Formula & Symmetry & Functional & Estimated least direct gap [eV] \\
\hline
MgCr2MoO7 & P1 & ML-r²SCAN & 1.0 \\
Na₂NbF₇ & Pnn2 & ML-r²SCAN & 5.5 \\
Mn₇MoF₂₅ & P1 & ML-r²SCAN+U & 0.8 \\
NiZrAsO₆ & P4₂nm & ML-r²SCAN+U & 0.4 \\
IrSbS₃ & R3m & ML-r²SCAN+rVV10 & 1.0 \\
Be₃(BO₃)₂ & P1̄ & ML-HSE06 & 8.4 \\
CdSeO₄ & F4̄3m & ML-GW (G0W0 from r²SCAN) & 6.1 \\
CsZnSe₂ & P6₂22 & ML-HSE06 & 2.2 \\